Provenance: each value below was estimated by a machine-learned model emulating the named method, and none was calculated or measured. Some random noise has been added.

Evaluating the defect-pair binding energy for Te on the O sublattice in the first coordination shell of the Ba-on-Zr substitution in ZrO2 (remark: all defects neutral) with estimated HSE06 gives 1.92 eV.
Here the defect-defect binding energy for Si2N2O (Cmc21) with the Cu-on-Si substitution sitting right next to an empty O lattice site (remark: all defects neutral) is given by estimated HSE06 as 3.9 eV.
The entry for the B interstitial directly beside Bi at a site normally held by O in SiO2 (P3221) records the estimated HSE06 binding energy (separated minus paired, all defects neutral) as 3.48 eV.
For reference, the estimated HSE06 binding energy (separated minus paired, all defects neutral) for the nearest-neighbour configuration of the Se-on-O substitution and Ba at a site normally held by Zn in crystalline InGaZnO4, with Ga and Zn ordered in rows is -0.1 eV.
With estimated HSE06, the defect-pair binding energy for a defect pair in monolayer MoS2 with an adsorbed Ti atom next to Be on the Mo sublattice (remark: all defects neutral) is 5.1 eV.
We report the estimated HSE06 defect-pair binding energy (all species neutral, positive for attraction) for C occupying one O site paired with Cu at an interstitial site at nearest-neighbour distance in θ-Al2O3 as about 3.3 eV.
In the case of substitutional Zr on the N site immediately neighbouring a single Mn interstitial in orthorhombic Si2N2O, the binding energy (cost of moving the two defects far apart, all species neutral) from estimated HSE06 is about 5.2 eV.
In the case of the W_i defect directly beside an extra Mo atom between lattice sites in zinc-blende InP, the pair dissociation energy (energy needed to split the neutral pair into isolated neutral defects) from estimated HSE06 is 2.28 eV.
Note on the nearest-neighbour pair of Si on the S sublattice and the Mo vacancy in bulk 2H-MoS2: neutral-pair binding energy with estimated HSE06 is 2.6 eV.
Based on estimated HSE06, the pair binding energy (neutral charge states, negative if unbound) for the nearest-neighbour configuration of H at a site normally held by O and the Ru_Zn substitutional defect in wurtzite ZnO is estimated at about 1.58 eV.
The entry for the nearest-neighbour pair of a vacancy on the P sublattice and one Cl atom in place of a host P atom in InP (F-43m) records the estimated HSE06 binding energy (separated minus paired, all defects neutral) as 1.61 eV.
Checked the estimated HSE06 pair dissociation energy (energy needed to split the neutral pair into isolated neutral defects) for one Pd atom in place of a host Hf atom paired with the P_O substitutional defect at nearest-neighbour distance in monoclinic HfO2 and got about 4.1 eV.
The table lists the estimated HSE06 neutral-pair binding energy (positive when the pair is more stable than its separate neutral parts) for the first-neighbour pair formed by Mn substituting for Sc and the S_O substitutional defect in Sc2O3 as 1.59 eV.
The estimated HSE06 number for the binding energy (energy released when two neutral defects form a neutral pair) of the 1NN complex of Si occupying one Al site with the Cl interstitial in AlN (P63mc) is 3.76 eV.
For a system consisting of an empty Ge lattice site next to a single S atom replacing O in rutile GeO2, the estimated HSE06 defect binding energy (pair and separate parts all uncharged, positive means bound) is about 6.8 eV.
Here the neutral-state binding energy for the first-neighbour pair formed by an interstitial Na atom and Ag at an interstitial site in cuprite Cu2O is given by estimated HSE06 as about 1.53 eV.
